Estimated by a model fitted to DFT

According to estimated r2SCAN+rVV10, tetragonal Gd$_2$BiO$_2$ (103) covered by rhombohedral Y$_2$C (10-14) has a work of separation of 1.9 J/m². According to estimated r2SCAN+rVV10, orthorhombic Cr$_3$C (010) covered by cubic PtIn$_2$ (111) has a work of separation of 3.3 J/m².